A fitted model's guesses for known or invented materials (not first-principles results)

Y<sub>5</sub>Si<sub>3</sub>N<sub>9</sub> (space group Cmce) | ML-r2SCAN meta-GGA | hole mass: 1.23 m_e